Calculated results with some random noise added

When an oxygen divacancy in low quartz (silicon dioxide) is calculated with approximate DFT-HSE06 (remark: v_O–v_O(+4) may not be converged; v_O–v_O(+2) may not be converged), the charge-state transition level (4+/2+) referenced to the VBM is 2.28 eV. When aluminum incorporated on the hafnium sublattice adjacent to gallium incorporated on the hafnium sublattice in ordered Hf₀.₅Zr₀.₅O₂ (space group #7) (ordered arrangement of the alloy atoms) is calculated with approximate DFT-HSE06 (remark: some electrons of Al_Hf–Ga_Hf(-4) may be the host's own; Al_Hf–Ga_Hf(-4) may not be converged), the charge-state transition level (2−/4−) referenced to the VBM is 4.98 eV. We ran approximate DFT-HSE06 on hafnium incorporated on the yttrium sublattice in cubic yttria (space group #206) and found that its charge-state transition level (0/−) referenced to the VBM is 5.8 eV. We ran approximate DFT-HSE06 on magnesium incorporated on the silicon sublattice adjacent to nitrogen incorporated on the carbon sublattice in 4H-silicon carbide and found that its charge-state transition level (0/−) referenced to the VBM is 0.78 eV. When fluorine incorporated on the oxygen sublattice adjacent to the oxygen vacancy in α-aluminum oxide (space group #167) is calculated with approximate DFT-HSE06 (remark: F_O–v_O(-2) has rearranged away from the named sites), the charge-state transition level (−/2−) referenced to the VBM is 7.34 eV. When aluminum at a substitutional site adjacent to an iron interstitial defect in diamond cubic silicon (space group #227) is calculated with approximate DFT-HSE06 (remark: at or just beyond a band edge in HSE06), the charge-state transition level (0/−) referenced to the VBM is 1.15 eV.